Machine-learning estimates for real and hypothetical materials:

Calculations on the 1T-TaSe2–MoSe2 monolayer interface with ML-r2SCAN+rVV10 yield a unrelaxed work of separation of 0.30 J/m².